{"compound": "amorphous Al57Mg32Si11 oxide", "method": "ML-r²SCAN", "remark": "a learned potential made the glass", "predicted electronic gap counting tail states [eV]": 3.93}
{"compound": "amorphous S56Al28Zr16 oxynitride with 34% N", "method": "ML-HSE06", "remark": "a learned potential made the glass", "predicted electronic gap counting tail states [eV]": 3.62}